ML-DD-RSH-CAM gives Al on Be's site in Zn3BeO4 (space group Pmn21) (remark: further charges may be stable) a donor level (+/0) above E_v of 4.95 eV.

ML-HSE06 on a learned potential's paths predicts that lanthanum vacancy migration in lanthanum sesquioxide (space group Ia-3) (ion charge: 3, path: the easiest) has a barrier height for migration of 2.11 eV.

ML-RPBE predicts that La₂ScAlSi₈ (102) (space group Pbcm) has an energy of carbon adsorption with the revised Perdew–Burke–Ernzerhof (RPBE) functional of 2.39 eV.

ML-r2SCAN+rVV10 with HSE06 band edges gives CuZn(110) in contact with SiO₂(001) (α-cristobalite type) a Schottky barrier Φ_n of 3.36 eV.

ML-r2SCAN+rVV10 predicts that monolayer GeSe on Cu(111) has an unrelaxed separation energy per unit area of 1.21 J m-2.

ML-DFT (r2SCAN) gives Ag₈HfS₆ (space group Pmn2₁) a conduction-band effective mass of 0.246 m_e.

an ML model of a dielectric-dependent hybrid + SOC predicts that the LaₓY₁₋ₓScO₃ (x = 0.5)/PbZrO₃ heterojunction, coherently strained to (001)-oriented Sr₀.₅Ca₀.₅HfO₃ (remark: this method failed a lab check) has a valence-band edge of La₀.₅Y₀.₅ScO₃ above that of PbZrO₃ of -0.83 eV.

ML-r2SCAN+rVV10 gives Cmc21 MoP2(111) on P31c Si3N4(10-10) (remark: this method failed a lab check) a separation work of 2.02 J m-2.

ML-DFT (r2SCAN) gives Sc₈ThSi₂S₉ (space group C2/m) a formation enthalpy of -1.91 eV per atom.

ML-r2SCAN+rVV10 predicts that the (100) surface of Na2NbO2(AsO4) (space group C2/c) has a surface energy σ of 0.60 J m-2.

ML-DFT (PBEsol) predicts that Y₈InGa₆Rh₆ (space group I4/m) has an estimated bandgap energy of 0.00 eV.

ML-r2SCAN+rVV10 gives glassy 60In₂O₃–33.3ZnO–6.7Nb₂O₅ (mol%) (remark: a learned potential made the glass) a density (d) of 6.55 g cm⁻³.